About these data: all values are estimated by a machine-learned model of the named method and are neither calculated nor measured. Some random noise has been added.

With exchange and correlation described by ML-predicted HSE06, the pairwise binding energy for one Li atom in an interstitial position with the Se-on-As substitution as its nearest neighbour in zinc-blende BAs (remark: all defects neutral) is 0.7 eV.
For the defect-defect binding energy for an extra Co atom between lattice sites as a nearest neighbour of the Ni-on-Ge substitution in rutile GeO2 (remark: all defects neutral), the ML-predicted HSE06 value is 3.44 eV.
As for ZrSiO4 (I41/amd) with the Cu_Si substitutional defect sitting right next to a single Zr vacancy, the defect binding energy (pair and separate parts all uncharged, positive means bound) with ML-predicted HSE06 comes out at about 2.5 eV.
[ML-predicted r2SCAN] The interface segregation energy (referenced to the dopant inside the semiconductor, negative if the best interface site attracts it) for the NbRh3/Si(001) heterointerface hosting interstitial Ru (remark: an idealized interface) is -2.0 eV.
ML-predicted r2SCAN+rVV10 puts the relaxed interfacial work of separation for the Ir(111)/OsB2(210) (ruthenium diboride structure) stack with 0.67 ML of S between the layers (remark: this method has passed no lab check, and failed one on pairs that react) at 1.8 J/m².
Modelling rock salt-type ZrC(001) covered first with 1 ML of F and then with W(110) (remark: this method has passed no lab check, and failed one on pairs that react) with ML-predicted r2SCAN+rVV10, one finds that the relaxed work of adhesion is 1.1 J/m2.
Method: ML-predicted HSE06; property: interstitial trapping energy (energy before capture minus energy after, neutral charge states throughout); structure: the vacancy-dopant cluster BV in germanium with one Au atom in an interstitial position attached; value: 4.5 eV.
ML-predicted HSE06 predicts the binding energy (separated minus paired, all defects neutral) for a complex of an interstitial Ru atom and a single Ti interstitial at nearest-neighbour separation in zinc-blende GaSb to be about 1.9 eV.
The ML-predicted HSE06 binding energy (separated minus paired, all defects neutral) for the Re_In substitutional defect adjacent to Y at a site normally held by In in bixbyite In2O3 is about 0.1 eV.
Method: ML-predicted HSE06; property: trap binding energy (last interstitial only, all species neutral, positive if trapped); structure: Ge containing the Co interstitial attached to a dopant-vacancy complex of composition C2V; value: 3.36 eV.
Note on an extra Cr atom between lattice sites sitting between the La2Ni3 film and the Si(110) surface (remark: an idealized interface): segregation energy (final minus initial energy as the dopant leaves the semiconductor interior for the best interface site) with ML-predicted r2SCAN is about -1.4 eV.
Method: ML-predicted HSE06; property: neutral complex binding energy; structure: Mn substituting for B as a nearest neighbour of an extra B atom between lattice sites in BAs; value: 1.81 eV.
The ML-predicted HSE06 number for the binding energy (energy released when two neutral defects form a neutral pair) of the 1NN complex of Zr occupying one Sn site with the Ge_Sn substitutional defect in rutile SnO2 is 0.2 eV.
Result for an extra H atom between lattice sites at the junction of PtGa2 (fluorite type) and Si(111) (remark: an idealized interface), ML-predicted r2SCAN level, energy of segregation (dopant at the optimal interface site minus dopant in the semiconductor): about -0.58 eV.
Method: ML-predicted r2SCAN; property: relaxed separation work (lower of the values for leaving the impurity on the film or on the substrate); structure: an interface holding F at a dose of 8.4e14 cm^-2 between NiAl(110) and β-YF3-type YF3(010) (remark: not checked against measurements); value: 0.3 J/m2.
For an interface holding B at 0.57 monolayer coverage between Tl(0001) and V-ended VB2(0001) (aluminium diboride structure) (remark: this method has passed no lab check, and failed one on pairs that react), the relaxed film-substrate work of separation at the ML-predicted r2SCAN+rVV10 level of theory is 1.9 J/m².
Here the pair binding energy (neutral charge states, negative if unbound) for a defect pair in rutile GeO2 with Ni occupying one Ge site next to a single Al interstitial is given by ML-predicted HSE06 as 4.0 eV.
The ML-predicted r2SCAN number for the interfacial work of separation of NbB(010) (CrB structure) covered first with 1.00 ML of C and then with Al3Sc(111) (remark: not checked against measurements) is 2.90 J/m2.
